Approximate values from a learned model for real and hypothetical materials (not simulated directly)

Q: What does ML-DFT (r2SCAN) give for YCoRu2B2 [Cmmm]?
A: The maximum atomic magnetic moment μ_max is 1.02 μB.

Task: estimate the ML-DFT (r2SCAN) result for CaSmIr2Al [Imm2].
Answer: plasma frequency along the direction where it is highest 4.62 eV

Task: estimate the ML-DFT (r2SCAN) result for ZnGaHfN3 [P1].
Answer: cohesive energy (E_coh) 5.12 eV per atom

Task: estimate the ML-DFT (r2SCAN) result for SrRh2 [Fd-3m].
Answer: vibrational free energy F_vib at T = 200 K -8.0 meV per atom

Q: What does ML-hybrid DFT (HSE06) give for ordered In1.5Ga0.5O3 [Cmc21]?
A: The below-gap reflectance is 0.117.

Q: What does ML-DFT (r2SCAN) give for Hf3Nb10B7 [P-62m]?
A: The maximum ρλ over the transport axes is 30.5 ×10⁻¹⁶ Ω m².

Task: estimate the ML-DFT (r2SCAN) result for MgPt5Al [P4/mmm].
Answer: imaginary part of the interband dielectric function at 0.75 eV 44.8

Q: What does ML-DFT (r2SCAN) give for Ac2NiAuN [P4/mmm]?
A: The average interband dielectric loss factor ε″ over the 800–2500 nm band is 20.8.

Task: estimate the ML-DFT (r2SCAN) result for RbK8Br [R-3m].
Answer: cohesive energy (E_coh) 1.67 eV per atom

Q: What does ML-r2SCAN+rVV10 give for Sr2ZnO2I2 [I4/mmm]?
A: The electron effective mass in the ab plane is 0.32 m_0.

Task: estimate the ML-r2SCAN+U result for Sr2NiTeO6 [C2/m].
Answer: elastic tensor component C12 83 GPa

Q: What does ML-r2SCAN shifted to the HSE06 gap give for Nb3Sb2Te5 [P42/mnm]?
A: The ordinary refractive index at 589 nm is 5.19.